{"formula": "amorphous Ge31Ba7Te62", "xc": "ML-r2SCAN+rVV10", "remark": "a learned potential made the glass", "ρ [g/cm3]": 5.43}
{"formula": "hexagonal NbN(10-10)/orthorhombic La3TaO7(001) interface", "xc": "ML-r2SCAN+rVV10 with HSE06 band edges", "remark": "this method failed a lab check", "n-type Schottky barrier [eV]": 2.44}
{"formula": "melt-quenched amorphous As-Sb (42 at.% Sb, balance As)", "xc": "ML-DFT-r2SCAN", "remark": "a learned potential made the glass", "static dielectric constant": 29.7}
{"formula": "Sc2TiSi3Rh6", "sg": "#1", "case": "Si–Rh antisite pair, charge: 0", "xc": "ML-DFT-r2SCAN", "ΔE for site exchange of a nearby atom pair [eV]": 1.72}